Machine-learning estimates, not calculations

ML-predicted HSE06 run on monoclinic HfO2, nearest-neighbour pair of a single Sc atom replacing Hf and the Mn interstitial finished: association energy for Sc_Hf(-1) + Mn_i(0) → Sc_Hf–Mn_i(-1) = 0.24 eV
ML-predicted HSE06 run on zinc-blende SiGe (F-43m), Sb substituting for Si next to interstitial N, an ordered alloy finished: complex binding energy for total charge +1 = 0.12 eV